# Predictions of a model fitted to DFT for real and hypothetical materials

Within ML-r2SCAN+rVV10, a (001)-oriented surface of ZnAl3SnAs5 in C222 is found to have an ionization energy of 5.27 eV.
Within ML-r2SCAN+rVV10, a (103)-oriented surface of Ca2BeN2 in I4/mmm is found to have an ionization energy of 3.19 eV.
Y4AgGa3 in C2/m was studied in ML-r²SCAN, where its energy of formation equals -0.60 eV/atom.
Within ML-PBEsol, Sc14CSI12Cl12 in R3 is found to have a phonon-limited resistivity at 300 K of 184 μΩ cm.
Within ML-HSE06, ZrSeSBr2 in P-1 is found to have a predicted band gap of 2.21 eV.
Within ML-r2SCAN+U, the (111) surface of Ca2SnSe4 in Pbam (from the bulk band edges) is found to have an ionization energy of 5.26 eV.
A (0001)-oriented surface of Ga11FeO18 in P3 was studied in ML-r2SCAN+rVV10, where its surface energy equals 1.48 J/m2.
Within ML-r²SCAN, Sr3MoO6 in C2/m (remark: without LO-TO splitting) is found to have a top optical phonon of 774 cm-1.
Bi2Mn(SeO3)4 in P2_1/c was studied in ML-r²SCAN, where its bulk modulus equals 41.0 GPa.
a film of YRh2 on H-terminated diamond(111) was studied in ML-r2SCAN with HSE06 band edges (remark: this method failed a lab check), where its electron barrier equals 3.40 eV.
Within ML-r2SCAN+rVV10, Cu2Te2Au in C2/m (remark: without LO-TO splitting) is found to have a top optical phonon of 193 cm-1.
Within ML-r2SCAN+rVV10, R-3c Al2O3(0001) on top of R-3m RbTmS2(0001) (remark: this method failed a lab check) is found to have a work of separation of 0.62 J/m².
A (130)-oriented surface of LaIrPt in Imma was studied in an ML model of the study of adsorption in HSE06 (starting from r2SCAN's structures), where its adsorption energy of F by HSE06 equals -2.14 eV.
Within ML-r²SCAN, Al2SnTe in I-42d is found to have a bulk modulus of 47.8 GPa.
Within ML-r2SCAN+rVV10, Ir(100)/1L-ZrSe2 is found to have a unrelaxed work of separation of 1.80 J/m².
Within ML-HSE06, Sc4AcP5 in I4/m is found to have a predicted band gap of 0.00 eV.